Formula  Symmetry  System  Theory  Remark  Result
Ag2CuPO4  #1  Ga interstitial  an ML model of the study of a defect (r²SCAN, against HSE06's band edges)  further charges may be stable  ΔH_f of the defect at E_F = E_VBM + E_g/2 in its most favorable growth limit 4.12 eV
β-Al1.25In0.5Ga0.25O3/β-(AlxGa1−x)2O3 (x = 0.375) heterojunction on a (001) β-Al1.5Ga0.5O3 substrate  -  -  an ML model of a dielectric-dependent hybrid with spin–orbit coupling  this method failed a lab check  electron barrier from β-Al1.25In0.5Ga0.25O3 into β-Al0.75Ga1.25O3 0.37 eV
CdGa2Te3Se  #1  -  ML-r²SCAN+rVV10  -  effective hole mass 0.51 mₑ
MgGa2GeN4  I-42m  -  ML-r²SCAN, quasi-harmonic to first order  -  mean linear thermal expansion coefficient at 300 K from r2SCAN 4.0 ×10⁻⁶ K⁻¹
RuAl(110) on PbWO4(001) (scheelite structure)  -  -  ML-r²SCAN+rVV10 with HSE06 band edges  -  n-type SBH 1.53 eV
Pd4S (110) (P-421c) grown on Ba3In2O6 (001) (I4/mmm)  -  -  ML-r²SCAN+rVV10  this method failed a lab check  ideal work of separation 1.38 J m⁻²
CrThO  #129  -  ML-r²SCAN+rVV10  -  incompressibility 127 GPa
Zn2SnSiP4  #82  Ni on the Sn site  ML-HSE06  further charges may be stable  acceptor level (0/-) above E_v 0.37 eV
Sn2AsGe4  #63  -  ML-r²SCAN  -  ρ(300 K) 37.8 μΩ cm
MoC (10-10) (P-6m2) grown on As2Se3 (010) (P21/c)  -  -  ML-r²SCAN+rVV10  this method failed a lab check  ideal work of separation 0.84 J m⁻²
LiMoO3  #216  -  ML-r²SCAN  -  incompressibility 157 GPa
K3TeO4Cl  #215  -  ML-HSE06  -  predicted band gap E_g 4.81 eV